Estimated by a model fitted to DFT

Ni2In3(01-11) (P-3m1) on top of Ac(100) (Fm-3m)
functional: estimated r2SCAN+rVV10
work of separation: 2.04 J/m²

RuAl(110) in contact with LaGaO3(100)
functional: estimated r2SCAN+rVV10
remark: this method failed a lab check: a work of adhesion's change between two substrates
work of separation: 2.26 J/m²

Ta2C(10-10) (P-3m1) on top of TeO2(100) (P41212)
functional: estimated r2SCAN+rVV10
remark: this method failed a lab check: work of separation
work of separation: 4.42 J/m²

Fm-3m NaBr(110) on P4/nmm LaCuOSe(102)
functional: estimated r2SCAN+rVV10
work of separation: 0.59 J/m²

MnIr(110) (P4/mmm) on top of Co2FeAl(111) (Fm-3m)
functional: estimated r2SCAN+rVV10
work of separation: 4.59 J/m²

WSi2(001) (I4/mmm) on top of K2Pt(111) (Fm-3m)
functional: estimated r2SCAN+rVV10
remark: this method failed a lab check: work of separation
work of separation: 1.91 J/m²

LaH2(111) (Fm-3m) on top of LaZn5(10-10) (P6/mmm)
functional: estimated r2SCAN+rVV10
work of separation: 1.61 J/m²

TiSi2(021) (Cmcm) on top of Na2O(110) (Fm-3m)
functional: estimated r2SCAN+rVV10
remark: this method failed a lab check: work of separation
work of separation: 1.72 J/m²

C2/m Y2Si2O7(110) on Fd-3m C(111)
functional: estimated r2SCAN+rVV10
work of separation: 1.72 J/m²

R32 Ni3Se2(10-11) on Fm-3m GeTe(100)
functional: estimated r2SCAN+rVV10
remark: this method failed a lab check: work of separation
work of separation: 0.98 J/m²

Ga(010) in contact with NiGe(011)
functional: estimated r2SCAN+rVV10
remark: this method has passed no lab check, and failed one on pairs that react
work of separation: 2.03 J/m²

Zr5Al3C(0001) (P63/mcm) on top of MgI2(0001) (P-3m1)
functional: estimated r2SCAN+rVV10
remark: this method failed a lab check: work of separation
work of separation: 0.47 J/m²

PbBrF(001) (P4/nmm) on top of InAs(100) (F-43m)
functional: estimated r2SCAN+rVV10
work of separation: 0.49 J/m²

Pd3Sn(111) (Pm-3m) on top of LiH(100) (Fm-3m)
functional: estimated r2SCAN+rVV10
remark: this method failed a lab check: work of separation
work of separation: 0.99 J/m²

Pa(101) (I4/mmm) on top of TiGe2(111) (Fddd)
functional: estimated r2SCAN+rVV10
work of separation: 3.27 J/m²

ThSe(100) (Fm-3m) on top of Na2Se(111) (Fm-3m)
functional: estimated r2SCAN+rVV10
remark: this method failed a lab check: work of separation
work of separation: 0.31 J/m²